Estimates for ideal, clean interfaces

- Cu2SnTe3 (010) (Imm2) covered by TaN (100) (Fm-3m): ML-estimated r²SCAN+rVV10 work of separation 0.99 J/m²